Machine-learning estimates, not calculations

{"compound": "Ag3PO4 (100)/ZnGa2O4 (100) stack", "method": "ML-r2SCAN+rVV10", "ideal work of separation (W_sep) [J/m^2]": 1.57}
{"compound": "SnSb2Te4 (0001)/CdCl2 (0001) stack", "method": "ML-r2SCAN+rVV10", "ideal work of separation (W_sep) [J/m^2]": 0.16}
{"compound": "TlBr (110)/CaF2 (110) stack", "method": "ML-r2SCAN+rVV10", "ideal work of separation (W_sep) [J/m^2]": 0.72}
{"compound": "Pm-3m NbRh3(100) on Fm-3m K2O(111)", "method": "ML-r2SCAN+rVV10", "remark": "this method failed a lab check: work of separation", "ideal work of separation (W_sep) [J/m^2]": 0.68}
{"compound": "Mo2C (010)/Cu (110) stack", "method": "ML-r2SCAN+rVV10", "ideal work of separation (W_sep) [J/m^2]": 3.52}
{"compound": "W2C (101)/bcc W (110) stack", "method": "ML-r2SCAN+rVV10", "ideal work of separation (W_sep) [J/m^2]": 5.22}
{"compound": "Cu6Sn5 (100)/Nb3Ge (110) stack", "method": "ML-r2SCAN+rVV10", "ideal work of separation (W_sep) [J/m^2]": 3.53}
{"compound": "fcc Co (110)/ZnO (10-10) stack", "method": "ML-r2SCAN+rVV10", "remark": "this method failed a lab check: work of separation", "ideal work of separation (W_sep) [J/m^2]": 1.68}
{"compound": "MgH2 (110)/TlI (010) stack", "method": "ML-r2SCAN+rVV10", "ideal work of separation (W_sep) [J/m^2]": 0.33}
{"compound": "P42/nmc Nb4O5(201) on P63/mmc TaS2(0001)", "method": "ML-r2SCAN+rVV10", "ideal work of separation (W_sep) [J/m^2]": 1.69}
{"compound": "Pnma ZrGe(001) on P-3m1 TiTe2(0001)", "method": "ML-r2SCAN+rVV10", "ideal work of separation (W_sep) [J/m^2]": 0.84}
{"compound": "PtS (101)/ZnP2 (001) stack", "method": "ML-r2SCAN+rVV10", "ideal work of separation (W_sep) [J/m^2]": 1.22}
{"compound": "Ce(001) on Al2O3(100) (β-gallia structure)", "method": "ML-r2SCAN+rVV10", "remark": "this method failed a lab check: a work of adhesion's change between two substrates", "separation work [J/m^2]": 0.93}
{"compound": "TaAs2 (10-1)/Cd (10-10) stack", "method": "ML-r2SCAN+rVV10", "ideal work of separation (W_sep) [J/m^2]": 1.02}
{"compound": "Sr3SiO (100)/InGaP2 (100) [zincblende (110)] stack", "method": "ML-r2SCAN+rVV10", "ideal work of separation (W_sep) [J/m^2]": 1.06}
{"compound": "Pb (100)/LaPd3 (111) stack", "method": "ML-r2SCAN+rVV10", "ideal work of separation (W_sep) [J/m^2]": 1.9}